Task: estimate the ML-DFT (r2SCAN) result for KWO3F (P-6).
Answer: electron effective mass 1.95 electron masses

Task: estimate the ML-r2SCAN+rVV10 result for SrHfS3 (P21/m).
Answer: electron effective mass 0.60 electron masses

Task: estimate the ML-r2SCAN+U result for BaMo(YO3)2 (P21).
Answer: electron effective mass 6.8 electron masses

Task: estimate the ML-DFT (r2SCAN) result for Na3MnRh3S8 (R-3m).
Answer: electron effective mass 0.74 electron masses

Task: estimate the ML-DFT (r2SCAN) result for BaMnSc2S5 (Cmcm).
Answer: electron effective mass 0.79 electron masses

Q: What does ML-r2SCAN+rVV10 give for KScGe2Cl8 (P-1)?
A: The electron effective mass is 2.53 electron masses.

Q: What does ML-r2SCAN+U give for magnesium orthotellurate (P2/c)?
A: The electron effective mass is 0.44 electron masses.

Task: estimate the ML-r2SCAN+U result for Mn4TlBMo2Se8O5 (P-1).
Answer: electron effective mass 2.69 electron masses

Task: estimate the ML-HSE06 with spin-orbit coupling where it matters, over all directions result for Ca2La6Si8S3N16 (P2/c).
Answer: electron effective mass 1.89 electron masses

Task: estimate the ML-DFT (r2SCAN) result for SrAg2S2 (I4/mmm).
Answer: electron effective mass 0.245 electron masses

Task: estimate the ML-hybrid DFT (HSE06) result for Sr2YCrO6 (P21/c).
Answer: electron effective mass 1.13 electron masses

Q: What does ML-r2SCAN+rVV10 give for C9H15NOS (P-1)?
A: The electron effective mass is 4.7 electron masses.

Task: estimate the ML-r2SCAN+rVV10 result for Mg2HgZn2Se5 (I-4m2).
Answer: electron effective mass 0.153 electron masses

Task: estimate the ML-r2SCAN+rVV10 result for MgZn2Br6·6H2O (Immm).
Answer: electron effective mass 0.41 electron masses

Task: estimate the ML-r2SCAN+rVV10 result for MgZn2TeSe2 (P1).
Answer: electron effective mass 0.167 electron masses

Q: What does ML-DFT (r2SCAN) give for K3SrPu2O9 (Cm)?
A: The electron effective mass is 7.6 electron masses.